compound, functional, remark, valence band lineup (film measured from the substrate) [eV]
rhombohedral AlF3 (10-14) covered by rhombohedral TlErS2 (0001), ML-r2SCAN+rVV10 with HSE06 band edges, 4f levels left out, 7.0
"orthorhombic CsS (011) covered by cubic BaS (100), coincidence cell 3", ML-r2SCAN+rVV10 with HSE06 band edges, -, -0.5